Properties predicted by machine learning for materials that may not exist (not simulated directly):

formula	method	unrelaxed work of separation [J/m²]
Sb2Te3 monolayer/NiAl(110) interface	ML-r²SCAN+rVV10	1.0
monolayer SnSe on Al(110)	ML-r²SCAN+rVV10	1.0
α-In2Se3 monolayer (tetrahedral In down)/Au(100) interface	ML-r²SCAN+rVV10	0.6
GaS monolayer/Ga(010) interface	ML-r²SCAN+rVV10	0.2